A fitted model's guesses for real and hypothetical materials (not first-principles results):

- ScRhOS2 (Pca21): ML-r²SCAN shifted to the HSE06 gap refractive index at 589 nm for light polarized along c 3.80
- EuF2 (Pbcn): ML-r²SCAN+rVV10 shifted to the HSE06 gap refractive index at 589 nm for light polarized along c 1.69
- hexagonal NaMgN (P-6m2, No. 187): ML-r²SCAN+rVV10 shifted to the HSE06 gap refractive index at 589 nm for light polarized along c 2.28
- KB(SO4)2 (R32): ML-r²SCAN shifted to the HSE06 gap refractive index at 589 nm for light polarized along c 1.54
- orthorhombic Rb₃Y₃PaS₄O₄ (P2₁2₁2, No. 18): ML-r²SCAN+rVV10 shifted to the HSE06 gap refractive index at 589 nm for light polarized along c 1.99
- Si8O13 (R-3): ML-r²SCAN+U shifted to the HSE06 gap refractive index at 589 nm for light polarized along c 1.73
- Ba6Ra6Bi4P4O17 (Fmm2): ML-r²SCAN+rVV10 shifted to the HSE06 gap refractive index at 589 nm for light polarized along c 2.47
- monoclinic potassium vanadyl phosphate (KVO(PO₄)) (Pm, No. 6): ML-r²SCAN+U shifted to the HSE06 gap refractive index at 589 nm for light polarized along c 1.76
- rhombohedral CsBiS₂ (R-3m, No. 166): ML-r²SCAN shifted to the HSE06 gap + SOC refractive index at 589 nm for light polarized along c 3.09
- TlAgMgSe2 (Cmme): ML-r²SCAN+rVV10 shifted to the HSE06 gap refractive index at 589 nm for light polarized along c 3.06
- monoclinic Cs₃Mn₄P₁₂O₃₆ (Cm, No. 8): ML-r²SCAN+U shifted to the HSE06 gap refractive index at 589 nm for light polarized along c 1.60
- NpCl4F (I4/m): ML-r²SCAN+rVV10 shifted to the HSE06 gap refractive index at 589 nm for light polarized along c 1.99
- Ag2BeSiTe4 (Pmn21): ML-r²SCAN+rVV10 shifted to the HSE06 gap refractive index at 589 nm for light polarized along c 3.49
- orthorhombic C₁₀H₁₀Br₂ZnN₂Se₂ (Fdd2, No. 43): ML-r²SCAN+rVV10 shifted to the HSE06 gap refractive index at 589 nm for light polarized along c 1.99
- tetragonal Sr₅B₄TeO₁₄ (P4/mnc, No. 128): ML-r²SCAN shifted to the HSE06 gap refractive index at 589 nm for light polarized along c 1.76
- trigonal SbCuTe₂ (P-3m1, No. 164): ML-r²SCAN+rVV10 shifted to the HSE06 gap refractive index at 589 nm for light polarized along c 5.57
- tetragonal Na₂PuPaCl₆ (P4/nnc, No. 126): ML-r²SCAN+U shifted to the HSE06 gap refractive index at 589 nm for light polarized along c 1.72
- LiMg2IO6 (R-3): ML-r²SCAN shifted to the HSE06 gap refractive index at 589 nm for light polarized along c 1.77
- Na2CdS2 (Ibam): ML-r²SCAN shifted to the HSE06 gap refractive index at 589 nm for light polarized along c 2.19
- tetragonal Sr₂RhVO₆ (I4/m, No. 87): ML-r²SCAN+U shifted to the HSE06 gap refractive index at 589 nm for light polarized along c 3.89
- trigonal Pb₆SiO₈ (P31c, No. 159): ML-r²SCAN shifted to the HSE06 gap refractive index at 589 nm for light polarized along c 2.32
- CsTl2HgF5 (Cmcm): ML-r²SCAN shifted to the HSE06 gap refractive index at 589 nm for light polarized along c 1.84
- orthorhombic BiGaO₃ (I222, No. 23): ML-r²SCAN shifted to the HSE06 gap refractive index at 589 nm for light polarized along c 2.26
- trigonal BiGaWO₆ (P-31c, No. 163): ML-r²SCAN shifted to the HSE06 gap refractive index at 589 nm for light polarized along c 2.48